Estimates, from a fitted model

For each compound: ML-estimated ion-clamped dielectric constant; ML-estimated volume per atom [Å^3]; ML-estimated Debye temperature [K]
La3NbGa9Au3O25 4.20 12.86 365
Sb₁.₉Yb₀.₁Te₃ (R3̄m) 46.3 32.0 166
SiGa₁₀Pb₃O₂₀ 3.75 12.93 379
Be2Mg2Fe12O22 5.1 10.12 604
BeNa₄Te₂S 4.20 26.0 219
CH₁₇O₃N₅ 2.23 8.35 350
Cs1.8Rb0.2MnS2 3.87 32.8 163
CoLa₂ZnSe₅ 8.6 23.5 238
EuI3 5.5 39.8 116
RbH₄C₃S₄ 3.29 16.84 200
BaW2I14 6.9 40.1 103
KFeMo₂O₈ (P3̄m1) 3.74 16.45 290
YScCl₆ 3.06 28.5 221
thallium phosphide 14.6 26.1 201
Tb6GdGa3O15 3.71 13.97 412
CuK₂O₂ 3.35 18.23 298
Gd1.9Eu0.1CuO4 5.9 12.78 389
Ga₀.₈In₀.₂F₃ 2.08 12.27 393
Sn₂KCs₂Cl₇ 3.39 34.2 158
ZnSm₂O₄ 3.99 14.69 379
RbMg2Ga3SeO9 2.87 13.87 393
GeP₂Se₆ (R3) 7.7 26.5 158
SnZrMg₂S₅ 7.2 21.2 315
Pb₀.₉₂Ca₀.₀₈Se 21.1 28.7 173
Se₀.₀₃S₀.₉₇F₄ 2.05 15.38 165
Zr₀.₆₆Ti₀.₃₄PbO₃ 5.7 13.82 317
Lu₃Tm₂Rb₃O₉ 3.46 16.22 327
ZrY₄Se₇S 8.5 24.0 263
Zn₃GaP₃ 10.5 18.80 367
Fe₂BaGe₂Se₃Te₅ 11.2 28.1 185
Hg₃GeRuI₆O₂₂ 4.39 15.24 214
ZrCoO₃ 4.48 11.24 516